Surrogate-model predictions for real and hypothetical materials (not first-principles results):

With ML-r2SCAN meta-GGA, we obtain for ZrSc2Nb2 in R-3m a shear modulus of 31.3 GPa. With ML-r2SCAN meta-GGA, we obtain for SrCuZn(AsO4)2 in #2 a shear modulus of 37.7 GPa.